Throughout this document, values are a machine-learned model's estimates of what the named functional would produce, not calculations or measurements. Some random noise has been added.

When interstitial oxygen trapped by a vacancy decorated with three N on adjacent substitutional sites in diamond cubic Si (Fd-3m) (remark: all defects neutral) is treated with ML-HSE06, the binding energy of the added interstitial is 1.1 eV.
For an extra oxygen atom between lattice sites trapped by the vacancy-centred As4V cluster in diamond-cubic germanium (Fd-3m), the interstitial binding energy (relative to the existing neutral cluster and a distant neutral interstitial, positive if bound) at the ML-HSE06 level of theory is 0.6 eV.
The short answer is that the ML-HSE06 binding energy (positive if they attract) (between neutral defects) for the (Niᵢ–Nb_Si) defect complex in diamond cubic Si (Fd3̄m, #227) is 0.57 eV.
ML-HSE06 predicts the neutral-interstitial binding energy for a single carbon interstitial added to a cluster of two Si substituted next to a vacancy in diamond-cubic Ge to be 5.3 eV.
The ML-HSE06 functional places the incremental interstitial binding energy for the zinc interstitial added to a vacancy whose nearest neighbours include one B in diamond-cubic germanium (remark: all defects neutral) at 5.06 eV.
What does ML-HSE06 give for the binding energy of the complex (isolated defects minus complex) for neutral defects of a complex of Ru in an interstitial position and H in an interstitial position in zinc-blende Si0.5Ge0.5 (#216, ordered arrangement of the alloy atoms)? 1.41 eV.
The table lists the ML-HSE06 binding energy (positive if they attract) (between neutral defects) for the C–W complex (CGe–WGe) in zinc blende SiGe (chemically ordered alloy) as about 0.44 eV.
Our ML-HSE06 estimate of the overall binding energy for a vacancy whose nearest neighbours include three Sb in Ge (germanium) (remark: all defects neutral) is about 4.72 eV.
[ML-HSE06] The binding energy (positive if they attract) (between neutral defects) for boron incorporated on the silicon sublattice neighboring sulfur incorporated on the germanium sublattice in zinc-blende SiGe (F-43m, no. 216, modeled as an ordered alloy) is about 1.7 eV.
Note on Hf on Si's site next to La on Ge's site in zinc-blende SiGe (F-43m, an ordered alloy): association energy for neutral pair from neutral constituents (positive means attraction) with ML-HSE06 is about 2.4 eV.
We consider the complex formed by a substitutional S atom and a Hf interstitial in germanium, for which the ML-HSE06 E_b (positive means attraction) for neutral defects is 1.68 eV.
